ordered Ge$_{3}$W$_{4}$Se$_{2.75}$S$_{8.25}$ (P4/ncc) by ML-r2SCAN+rVV10 => predicted derivative of the smallest direct gap with respect to ln V -0.04 eV
MgHgCd2Se4 (I-42m), Cr on Cd's site, in the growth that favours it most by ML-r2SCAN+rVV10 with HSE06 band edges (remark: further charges may be stable) => formation energy in the 0 charge state with the Fermi level at the valence band maximum 1.29 eV